formula  space group  theory  remark  result
NaCl-type GdSb (100) deposited on hexagonal Zr (0001)  -  ML-r²SCAN+rVV10  this method failed a lab check  interface separation energy 2.25 J m⁻²
HgAg(PO4)2  C2/m  ML-r²SCAN  -  K_0 51.9 GPa